Estimated by a model fitted to DFT

We ran ML-estimated HSE06 hybrid DFT on an As dopant on a Ga site paired with the Mn interstitial (As_Ga–Mnᵢ) in gallium mononitride and found that its complex binding energy (As_Ga⁰ + Mnᵢ⁰ ⇌ (As_Ga–Mnᵢ)⁰, energy released on pairing) is 1.02 eV.
When a Mo dopant on a Ti site paired with an O antisite on the Ti site (MoTi–OTi) in rutile titanium(IV) oxide (space group P4₂/mnm, No. 136) is calculated with estimated HSE06 hybrid DFT, the complex binding energy (Mo_Ti²⁺ + O_Ti⁺ ⇌ (Mo_Ti–O_Ti)³⁺, energy released on pairing) is 0.25 eV.
When a Zr dopant on a Si site paired with a C self-interstitial (Zr_Si–Cᵢ) in 4H-carborundum is calculated with surrogate HSE06 hybrid DFT, the complex binding energy (Fermi level in the middle of the gap, energy released on pairing) is 0.9 eV.
When Sc on Ga's site next to interstitial Li in beta-Ga2O3 (space group C2/m) is calculated with ML-estimated HSE06 hybrid DFT, the complex binding energy (Sc_Ga⁰ + Liᵢ⁺ ⇌ (Sc_Ga–Liᵢ)⁺, energy released on pairing) is 0.06 eV.
When Ag on Si's site next to interstitial O in diamond cubic Si (space group Fd-3m) is calculated with ML-HSE06 hybrid DFT, the complex binding energy (neutral pair from neutral constituents, energy released on pairing) is 0.5 eV.
We ran estimated HSE06 hybrid DFT on a Hf dopant on an In site paired with a Sn dopant on an In site (HfIn–SnIn) in CuAu-I ordered In₀.₅Ga₀.₅As (an ordered alloy) and found that its complex binding energy (neutral pair from neutral constituents, energy released on pairing) is -0.27 eV.
We ran ML-predicted HSE06 hybrid DFT on a S dopant on a N site paired with a Zn dopant on a Si site (SN–ZnSi) in β-trisilicon tetranitride and found that its complex binding energy (neutral pair from neutral constituents, energy released on pairing) is 5.51 eV.
When a Si dopant on a S site paired with the N interstitial (Si_S–Nᵢ) in cubic zinc monosulfide is calculated with surrogate HSE06 hybrid DFT, the complex binding energy (Si_S⁰ + Nᵢ⁰ ⇌ (Si_S–Nᵢ)⁰, energy released on pairing) is 1.66 eV.